Estimated by a model fitted to DFT

| Formula | Symmetry | System | Method | Result |
|---|---|---|---|---|
| ZB InP | - | nearest-neighbor pair of a S_P substitution and lithium replacing an indium atom | ML-estimated HSE06 | binding energy (positive if they attract) (Li_In(-2) + S_P(+1) → Li_In–S_P(-1)) 1.04 eV |
| α-quartz SiO2 | - | 1NN complex of Ga occupying one Si site with Se substituting for O | surrogate HSE06 | association energy for Ga_Si(-1) + Se_O(+1) → Ga_Si–Se_O(0) 2.12 eV |
| m-ZrO2 | - | complex of one H atom in an interstitial position and a single S atom replacing O at nearest-neighbour separation | ML-predicted HSE06 | binding energy evaluated at the host's own trapped hole's level -0.68 eV |
| monoclinic Ga2O3 | - | Ge_Ga-Na_i complex | ML-estimated HSE06 | complex binding energy for total charge 0 -0.05 eV |
| zinc-blende CdTe | F-43m | N occupying one Te site with Ag on the Cd sublattice as its nearest neighbour | ML-HSE06 | binding energy, neutral complex from neutral partners 0.07 eV |
| rhombohedral LaAlO3 | - | barium substituting for lanthanum paired with silicon in place of one lanthanum atom | surrogate HSE06 | energy released by the reaction Ba_La(+1) + Si_La(+2) → Ba_La–Si_La(+3) 0.46 eV |
| diamond cubic Si | - | Cl atom at an interstitial site next to an extra, interstitial O atom | ML-predicted HSE06 | binding energy associated with Cl_i(+1) + O_i(0) → Cl_i–O_i(+1) 0.72 eV |
| zinc-blende GaAs | F-43m | W_Ga substitutional defect directly beside the C-on-Ga substitution | ML-predicted HSE06 | reaction energy gain for C_Ga(+1) + W_Ga(+1) → C_Ga–W_Ga(+2) 0.08 eV |
| diamond | - | Ga_C-Ge_C complex | ML-HSE06 | binding energy for E_F pinned at the valence band's top 1.36 eV |
| wurtzite AlN | P63mc | titanium replacing an aluminum atom paired with a Li_i interstitial | estimated HSE06 | binding energy of the complex formed via Ti_Al(0) + Li_i(+1) → Ti_Al–Li_i(+1) 0.29 eV |
| bulk 2H-WSe2 | - | nearest-neighbor pair of the selenium vacancy and zinc replacing a tungsten atom | ML-HSE06 | energy lowering upon pairing, Zn_W(-2) + v_Se(0) → Zn_W–v_Se(-2) 0.65 eV |
| bulk 2H-MoS2 | - | Fe substituting for Mo paired with substitutional P on the Mo sublattice | surrogate HSE06 | defect-pair binding energy for Fe_Mo(0) + P_Mo(0) → Fe_Mo–P_Mo(0) -0.02 eV |
| rutile (TiO2) | - | Mg on the Ti sublattice paired with interstitial Co at nearest-neighbour distance | ML-estimated HSE06 | binding energy for Mg_Ti(-2) + Co_i(0) → Mg_Ti–Co_i(-2) 0.29 eV |
| θ-Al2O3 | - | Lu on Al's site next to Y on Al's site | ML-estimated HSE06 | neutral binding energy 0.02 eV |
| wurtzite GaN | P63mc | first-neighbour pair formed by one Ga atom in an interstitial position and the F-on-N substitution | estimated HSE06 | association energy for F_N(+2) + Ga_i(+3) → F_N–Ga_i(+5) -2.47 eV |
| rutile GeO2 | P42/mnm | Mg on Ge's site next to Si on Ge's site | ML-predicted HSE06 | binding energy of the pair in charge state +1 0.41 eV |